{"compound": "Zn₀.₅Cd₀.₅S–AlAs₀.₅₆₂₅Sb₀.₄₃₇₅ heterointerface (substrate: InP(001))", "method": "ML-HSE06 with spin–orbit coupling", "remark": "this method failed a lab check", "electron barrier from the first layer into the second [eV]": 0.7}
{"compound": "GaAs₀.₁₈₇₅Sb₀.₈₁₂₅–In₀.₁₈₇₅Al₀.₈₁₂₅As heterointerface (substrate: In₀.₈₇₅Al₀.₁₂₅As(001))", "method": "ML-HSE06 with spin–orbit coupling", "remark": "this method failed a lab check", "electron barrier from the first layer into the second [eV]": 0.2}
{"compound": "In₀.₆₂₅Al₀.₂₅Ga₀.₁₂₅As₀.₃₁₂₅P₀.₆₈₇₅–GaP heterointerface (substrate: In₀.₂₅Ga₀.₇₅As(001))", "method": "ML-HSE06 with spin–orbit coupling", "remark": "this method failed a lab check", "electron barrier from the first layer into the second [eV]": -0.1}
{"compound": "InAs–Al₀.₅Ga₀.₅As₀.₃₁₂₅Sb₀.₆₈₇₅ heterointerface (substrate: Al₀.₄₃₇₅Ga₀.₅₆₂₅P(001))", "method": "ML-HSE06 with spin–orbit coupling", "remark": "this method failed a lab check", "electron barrier from the first layer into the second [eV]": 0.5}
{"compound": "Si₀.₀₉₃₇₅Ge₀.₉₀₆₂₅–InP heterointerface (substrate: GaAs(001))", "method": "ML-HSE06 with spin–orbit coupling", "remark": "this method failed a lab check", "electron barrier from the first layer into the second [eV]": -0.1}
{"compound": "Al₀.₁₂₅Ga₀.₈₇₅N–In₀.₁₂₅Al₀.₅₆₂₅Ga₀.₃₁₂₅N heterointerface (substrate: GaN(101̄0))", "method": "ML-HSE06 with spin–orbit coupling", "remark": "this method failed a lab check", "electron barrier from the first layer into the second [eV]": 0.1}
{"compound": "Al0.75Ga0.25As0.4375P0.5625/Al0.1875Ga0.8125As on GaAs(001)", "method": "ML-HSE06 with spin–orbit coupling", "remark": "this method failed a lab check", "electron barrier from the first layer into the second [eV]": 0.2}
{"compound": "In0.1875Al0.8125Sb/In0.5625Ga0.4375Sb on In0.75Al0.25As(001)", "method": "ML-HSE06 with spin–orbit coupling", "remark": "this method failed a lab check", "electron barrier from the first layer into the second [eV]": -0.3}
{"compound": "Al₀.₅Ga₀.₅As–In₀.₁₈₇₅Al₀.₅Ga₀.₃₁₂₅As heterointerface (substrate: AlAs(001))", "method": "ML-HSE06 with spin–orbit coupling", "remark": "this method failed a lab check", "electron barrier from the first layer into the second [eV]": -0.1}
{"compound": "In₀.₅₆₂₅Al₀.₁₂₅Ga₀.₃₁₂₅As–ZnSe₀.₂₅Te₀.₇₅ heterointerface (substrate: ZnS₀.₂₅Te₀.₇₅(001))", "method": "ML-HSE06 with spin–orbit coupling", "remark": "this method failed a lab check", "electron barrier from the first layer into the second [eV]": 1.0}
{"compound": "Zn₀.₅Cd₀.₅Se–In₀.₅Al₀.₅As heterointerface (substrate: InP(001))", "method": "ML-HSE06 with spin–orbit coupling", "remark": "this method failed a lab check", "electron barrier from the first layer into the second [eV]": 0.3}
{"compound": "CdS₀.₈₁₂₅Se₀.₁₈₇₅–Zn₀.₃₁₂₅Mg₀.₆₈₇₅Se heterointerface (substrate: GaAs(001))", "method": "ML-HSE06 with spin–orbit coupling", "remark": "this method failed a lab check", "electron barrier from the first layer into the second [eV]": 1.1}
{"compound": "ZnSe₀.₀₆₂₅Te₀.₉₃₇₅–In₀.₇₅Al₀.₂₅As₀.₃₁₂₅P₀.₆₈₇₅ heterointerface (substrate: InP(001))", "method": "ML-HSE06 with spin–orbit coupling", "remark": "this method failed a lab check", "electron barrier from the first layer into the second [eV]": -0.9}
{"compound": "In₀.₉₃₇₅Ga₀.₀₆₂₅As–GaAs heterointerface (substrate: GaAs(001))", "method": "ML-HSE06 with spin–orbit coupling", "remark": "this method failed a lab check", "electron barrier from the first layer into the second [eV]": 0.6}
{"compound": "In₀.₁₈₇₅Al₀.₈₁₂₅As₀.₁₂₅Sb₀.₈₇₅–In₀.₆₈₇₅Al₀.₀₆₂₅Ga₀.₂₅As₀.₇₅Sb₀.₂₅ heterointerface (substrate: GaSb(001))", "method": "ML-HSE06 with spin–orbit coupling", "remark": "this method failed a lab check", "electron barrier from the first layer into the second [eV]": -1.2}
{"compound": "In₀.₅Ga₀.₅As–In₀.₁₂₅Al₀.₆₈₇₅Ga₀.₁₈₇₅As₀.₅₆₂₅Sb₀.₄₃₇₅ heterointerface (substrate: In₀.₃₇₅Al₀.₆₂₅As(001))", "method": "ML-HSE06 with spin–orbit coupling", "remark": "this method failed a lab check", "electron barrier from the first layer into the second [eV]": 0.9}
{"compound": "CdS–ZnSe₀.₃₁₂₅Te₀.₆₈₇₅ heterointerface (substrate: InP(001))", "method": "ML-HSE06 with spin–orbit coupling", "remark": "this method failed a lab check", "electron barrier from the first layer into the second [eV]": 1.0}
{"compound": "In₀.₃₇₅Al₀.₆₂₅As₀.₃₁₂₅Sb₀.₆₈₇₅–MgSe₀.₃₁₂₅Te₀.₆₈₇₅ heterointerface (substrate: CdSe₀.₈₇₅Te₀.₁₂₅(001))", "method": "ML-HSE06 with spin–orbit coupling", "remark": "this method failed a lab check", "electron barrier from the first layer into the second [eV]": 0.4}
{"compound": "Si₀.₅₉₃₇₅Ge₀.₄₀₆₂₅–ZnS₀.₃₇₅Te₀.₆₂₅ heterointerface (substrate: Ge(001))", "method": "ML-HSE06 with spin–orbit coupling", "remark": "this method failed a lab check", "electron barrier from the first layer into the second [eV]": 0.6}
{"compound": "GaAs/Si on Si0.875Ge0.125(110)", "method": "ML-HSE06 with spin–orbit coupling", "remark": "this method failed a lab check", "electron barrier from the first layer into the second [eV]": -0.4}
{"compound": "In₀.₆₂₅Al₀.₃₇₅As₀.₈₁₂₅Sb₀.₁₈₇₅–InAs heterointerface (substrate: InP(001))", "method": "ML-HSE06 with spin–orbit coupling", "remark": "this method failed a lab check", "electron barrier from the first layer into the second [eV]": -0.5}
{"compound": "GaAs0.5Sb0.5/InAs0.125P0.875 on InP(001)", "method": "ML-HSE06 with spin–orbit coupling", "remark": "this method failed a lab check", "electron barrier from the first layer into the second [eV]": -0.2}
{"compound": "CdS0.5625Se0.4375/In0.4375Ga0.5625Sb on GaSb(001)", "method": "ML-HSE06 with spin–orbit coupling", "remark": "this method failed a lab check", "electron barrier from the first layer into the second [eV]": 0.4}
{"compound": "AlAs₀.₇₅Sb₀.₂₅–InP heterointerface (substrate: GaAs(001))", "method": "ML-HSE06 with spin–orbit coupling", "remark": "this method failed a lab check", "electron barrier from the first layer into the second [eV]": -0.2}
{"compound": "Ge₀.₈₇₅Sn₀.₁₂₅–In₀.₃₇₅Al₀.₂₅Ga₀.₃₇₅As₀.₅₆₂₅P₀.₄₃₇₅ heterointerface (substrate: Ge(001))", "method": "ML-HSE06 with spin–orbit coupling", "remark": "this method failed a lab check", "electron barrier from the first layer into the second [eV]": 0.2}
{"compound": "Al₀.₃₇₅Ga₀.₆₂₅As₀.₈₇₅P₀.₁₂₅–AlAs₀.₈₁₂₅P₀.₁₈₇₅ heterointerface (substrate: GaAs(001))", "method": "ML-HSE06 with spin–orbit coupling", "remark": "this method failed a lab check", "electron barrier from the first layer into the second [eV]": -0.3}
{"compound": "Al₀.₅₆₂₅Ga₀.₄₃₇₅As–Al₀.₉₃₇₅Ga₀.₀₆₂₅As heterointerface (substrate: GaAs(001))", "method": "ML-HSE06 with spin–orbit coupling", "remark": "this method failed a lab check", "electron barrier from the first layer into the second [eV]": -0.2}
{"compound": "Si₀.₀₉₃₇₅Ge₀.₉₀₆₂₅–ZnS₀.₁₈₇₅Se₀.₈₁₂₅ heterointerface (substrate: InP(110))", "method": "ML-HSE06 with spin–orbit coupling", "remark": "this method failed a lab check", "electron barrier from the first layer into the second [eV]": 0.3}
{"compound": "In0.375Ga0.625As0.5Sb0.5/GaAs0.4375Sb0.5625 on InP(110)", "method": "ML-HSE06 with spin–orbit coupling", "remark": "this method failed a lab check", "electron barrier from the first layer into the second [eV]": 0.1}
{"compound": "In₀.₄₃₇₅Ga₀.₅₆₂₅As₀.₆₂₅P₀.₃₇₅–In₀.₁₂₅Al₀.₈₇₅As heterointerface (substrate: In₀.₁₂₅Ga₀.₈₇₅As(001))", "method": "ML-HSE06 with spin–orbit coupling", "remark": "this method failed a lab check", "electron barrier from the first layer into the second [eV]": 0.4}
{"compound": "Cd₀.₁₈₇₅Zn₀.₈₁₂₅O–AlN heterointerface (substrate: GaN(101̄0))", "method": "ML-HSE06 with spin–orbit coupling", "remark": "this method failed a lab check", "electron barrier from the first layer into the second [eV]": 1.7}
{"compound": "In₀.₃₇₅Al₀.₆₂₅As₀.₆₂₅P₀.₃₇₅–In₀.₁₈₇₅Al₀.₈₁₂₅As₀.₆₈₇₅Sb₀.₃₁₂₅ heterointerface (substrate: GaSb(001))", "method": "ML-HSE06 with spin–orbit coupling", "remark": "this method failed a lab check", "electron barrier from the first layer into the second [eV]": 0.2}